Estimates for ideal, clean interfaces

According to ML-predicted r2SCAN+rVV10, cubic LaMg₂(111) on top of rhombohedral CaSnF₆(011̄2) (remark: this method failed a lab check: work of separation) has a W_sep of 3.4 J m-2. According to ML-predicted r2SCAN+rVV10, hexagonal TiB₂(0001) on top of cubic CoSi(111) has a W_sep of 5.4 J m-2. According to ML-predicted r2SCAN+rVV10, cubic ThN(100) on top of rhombohedral Sr₃V₂O₈(011̄5) (remark: this method failed a lab check: work of separation) has a W_sep of 1.6 J m-2. According to ML-predicted r2SCAN+rVV10, cubic TbZn(100) on top of tetragonal LaSF(001) (remark: this method failed a lab check: work of separation) has a W_sep of 1.7 J m-2.